ML-r2SCAN with hybrid band edges gives amorphous Pb2Y2O7 on 4H-SiC (remark: a learned potential made the glass; this method failed a lab check) an electron barrier of -0.74 eV.